Surrogate-model predictions

{"formula": "monoclinic HfO2", "sg": "P21/c", "case": "first-neighbour pair formed by substitutional As on the O site and Nb occupying one Hf site", "xc": "estimated HSE06", "remark": "shallow levels aren't counted", "ε(0/-1) referenced to the valence band edge [eV]": 4.16}
{"formula": "4H-SiC", "sg": "P63mc", "case": "nearest-neighbour pair of interstitial Ni and an empty C lattice site", "xc": "ML-predicted HSE06", "binding energy when E_F lies at the valence band's top [eV]": 0.14}